Machine-learning estimates:

amorphous Zr0.8Sr0.2O1.8 on GaN by ML-r²SCAN with hybrid band edges (remark: a learned potential made the glass; this method failed a lab check) => CBO (Zr0.8Sr0.2O1.8 relative to GaN) 1.64 eV
Mg2Ni2H (space group Cmce) by ML-r²SCAN => ρ(300 K) 8.9 μΩ·cm
ZrCu5 deposited on AlN(000-1) by ML-r²SCAN with HSE06 band edges (remark: this method failed a lab check) => ΦBn 2.40 eV
orthorhombic Sr2Mg3O5 (space group Cmcm, #63) by ML-r²SCAN => electron effective mass m* 0.46 m0
Hf(0001) in contact with GaPO4(01−12) by ML-r²SCAN+rVV10 with HSE06 band edges => ΦBn 2.07 eV
rhombohedral Na3Mg2Tl6F25 (space group R-3c, #167) by ML-r²SCAN => low-frequency dielectric constant 8.6
triclinic ordered K1.25Na0.75MoO4 (space group P1, #1), O_i center by ML-r²SCAN with HSE06 band edges (remark: further charges may be stable) => trap level Et − Ev (+1/0) 1.21 eV
orthorhombic Rb6Bi3Sb4As2 (space group Fmmm, #69) by ML-r²SCANh => predicted energy band gap 0.68 eV
a-SiO2/a-HfO2 (oxide layer: 50% Nb + 50% Be) by ML-r²SCAN (remark: a learned potential made the glass; this method failed a lab check; the HfO2 is largely crystalline) => Vth shift -0.029 V
tetragonal TiGaSi4Ni (space group P4/mmm, #123), (100) facet by ML-r²SCAN => vacuum work function 4.57 eV
P4/mmm CoPt(001)/Fm-3m CaS(100) by ML-r²SCAN+rVV10 with HSE06 band edges (remark: this method failed a lab check) => ΦBn 0.93 eV
AlAs/Sn interface, coherently strained to (001)-oriented GaAs by ML-HSE06 + SOC (remark: this method failed a lab check) => ΔEv (AlAs relative to Sn) -1.35 eV